Surrogate-model predictions

Task: estimate the ML-predicted HSE06 hybrid DFT result for the N-W pair (Nᵢ–W_Ga) in gallium nitride (GaN).
Answer: binding energy (positive if they attract) (W_Ga(+2) + N_i(+1) → W_Ga–N_i(+3)) -0.06 eV

Q: What does ML-predicted HSE06 hybrid DFT give for the Ta-P pair (Ta_Hf–P_O) in HZO (HfZrO₄) (space group #7) (ordered alloy)?
A: The binding energy (positive if they attract) (P_O(-1) + Ta_Hf(-3) → P_O–Ta_Hf(-4)) is 0.33 eV.

Task: estimate the ML-estimated HSE06 hybrid DFT result for the H-F pair (Hᵢ–F_Ge) in germanium (Ge).
Answer: binding energy (positive if they attract) (between neutral defects) 2.59 eV

Q: What does surrogate HSE06 hybrid DFT give for the Te-Ga pair (Te_N–Ga_O) in sinoite (disilicon dinitride oxide) (remark: shallow levels aren't counted)?
A: The transition level above valence band (+2/+1) is 1.74 eV.

Q: What does ML-estimated HSE06 hybrid DFT give for the La-Fe pair (La_Al–Fe_Al) in α-aluminum oxide?
A: The binding energy (positive if they attract) (Fermi level at mid-gap) is 0.31 eV.

Task: estimate the ML-HSE06 hybrid DFT result for interstitial Li next to interstitial N in monoclinic HfO2 (space group P21/c) (remark: shallow levels aren't counted).
Answer: transition level below conduction band (+2/0) 3.45 eV

Q: What does ML-predicted HSE06 hybrid DFT give for the H-Fe pair (Hᵢ–Fe_B) in cubic boron arsenide (remark: shallow levels aren't counted)?
A: The transition level above valence band (-1/-2) is 1.64 eV.

Task: estimate the surrogate HSE06 hybrid DFT result for the Na-Ca pair (Na_Zr–Ca_Zr) in baddeleyite (zirconium dioxide) (remark: shallow levels aren't counted).
Answer: transition level above valence band (-1/-3) 1.56 eV

Task: estimate the ML-predicted HSE06 hybrid DFT result for Na on Zn's site next to P on Zn's site in wurtzite ZnO (space group P63mc).
Answer: binding energy (positive if they attract) (between neutral defects) 3.34 eV

Q: What does ML-HSE06 hybrid DFT give for the N-K pair (Nᵢ–Kᵢ) in 4H-silicon carbide?
A: The binding energy (positive if they attract) (Fermi level at mid-gap) is 0.85 eV.

Q: What does estimated HSE06 hybrid DFT give for In on Al's site next to In on Al's site in wurtzite AlN (space group P63mc)?
A: The binding energy (positive if they attract) (In_Al(0) + In_Al(0) → In_Al–In_Al(0)) is -0.06 eV.

Task: estimate the ML-HSE06 hybrid DFT result for the P-Al pair (P_O–Al_Ge) in hexagonal germania.
Answer: binding energy (positive if they attract) (Al_Ge(-1) + P_O(0) → Al_Ge–P_O(-1)) 0.09 eV

Q: What does surrogate r2SCAN meta-GGA give for V_C-mediated Zn_C diffusion in rock-salt tantalum carbide?
A: The migration barrier is 4.23 eV.

Task: estimate the ML-predicted HSE06 hybrid DFT result for the Fe-C pair (Fe_Si–C_Si) in alpha-quartz silica (space group #154).
Answer: binding energy (positive if they attract) (between neutral defects) 0.69 eV

Task: estimate the ML-estimated HSE06 hybrid DFT result for the Li-Nb pair (Liᵢ–Nb_Si) in beta-silicon nitride (remark: shallow levels aren't counted).
Answer: transition level above valence band (+2/+1) 2.44 eV

Task: estimate the ML-estimated HSE06 hybrid DFT result for K on Si's site next to interstitial Li in diamond cubic Si (space group Fd-3m).
Answer: binding energy (positive if they attract) (Fermi level at the conduction band's bottom) 1.34 eV

Q: What does ML-estimated HSE06 hybrid DFT give for the Cu-Ag pair (Cuᵢ–Ag_Mo) in 2H-molybdenum disulphide?
A: The binding energy (positive if they attract) (between neutral defects) is 1.52 eV.

Task: estimate the estimated HSE06 hybrid DFT result for the Li-Na pair (Liᵢ–Na_Ca) in α-calcium fluoride.
Answer: binding energy (positive if they attract) (Na_Ca(-1) + Li_i(+1) → Na_Ca–Li_i(0)) 0.87 eV

Task: estimate the ML-estimated HSE06 hybrid DFT result for Cl on O's site next to interstitial F in β-Ga2O3 (space group C2/m) (remark: shallow levels aren't counted).
Answer: transition level below conduction band (+1/0) 3.4 eV

Q: What does ML-HSE06 hybrid DFT give for W on Si's site next to a vacancy of Ge in zinc-blende SiGe (space group F-43m) (an ordered alloy) (remark: shallow levels aren't counted)?
A: The transition level above valence band (0/-1) is 0.53 eV.

Task: estimate the ML-HSE06 hybrid DFT result for the Lu-Fe pair (Lu_Be–Fe_Be) in bromellite (beryllium oxide) (remark: shallow levels aren't counted).
Answer: transition level above valence band (0/-1) 7.35 eV

Q: What does surrogate HSE06 hybrid DFT give for Li on In's site next to Mg on In's site in bixbyite In2O3 (space group Ia-3)?
A: The binding energy (positive if they attract) (between neutral defects) is 1.18 eV.

Task: estimate the ML-predicted HSE06 hybrid DFT result for Cr migration by the vacancy mechanism in C (space group Fd-3m) (diamond-cubic, on C's site, paired with a vacancy of C, charge 0).
Answer: migration barrier 8.59 eV

Task: estimate the surrogate HSE06 hybrid DFT result for the Cr-Hf pair (Crᵢ–Hf_In) in IGZO (InGaZnO₄) (space group #10) (ordered alloy) (remark: shallow levels aren't counted).
Answer: transition level above valence band (+5/+4) 0.01 eV

Task: estimate the surrogate HSE06 hybrid DFT result for the N-In pair (N_O–In_Cu) in copper(I) oxide (Cu₂O) (space group #224).
Answer: binding energy (positive if they attract) (between neutral defects) 1.48 eV

Task: estimate the ML-r2SCAN meta-GGA result for Coᵢ diffusion in rhombohedral lithium tantalate (3+ charge state).
Answer: migration barrier 2.5 eV

Task: estimate the estimated HSE06 hybrid DFT result for the Be-B pair (Be_Si–B_Hf) in zircon-type hafnium silicate.
Answer: binding energy (positive if they attract) (Fermi level at the valence band's top) 1.06 eV

Task: estimate the ML-HSE06 hybrid DFT result for the Zn-Y pair (Zn_Sc–Y_Sc) in cubic scandia (space group #206).
Answer: binding energy (positive if they attract) (Y_Sc(0) + Zn_Sc(-3) → Y_Sc–Zn_Sc(-3)) 0.27 eV

Task: estimate the estimated HSE06 hybrid DFT result for the vacancy-Sb pair (V_In–Sb_In) in indium phosphide (InP) (remark: shallow levels aren't counted).
Answer: transition level above valence band (+1/0) 0.19 eV

Task: estimate the ML-predicted r2SCAN meta-GGA result for In migration by the vacancy mechanism in ZrN (space group Fm-3m) (rock-salt, on Zr's site, paired with a vacancy of Zr).
Answer: migration barrier 3.99 eV

Task: estimate the ML-predicted HSE06 hybrid DFT result for Ga on O's site next to interstitial Be in MgO (space group Fm-3m) (remark: shallow levels aren't counted).
Answer: transition level above valence band (+2/+1) 2.5 eV

Q: What does estimated HSE06 hybrid DFT give for the Re-P pair (Re_Ga–P_Sb) in gallium antimonide (GaSb)?
A: The binding energy (positive if they attract) (P_Sb(0) + Re_Ga(0) → P_Sb–Re_Ga(0)) is 0.18 eV.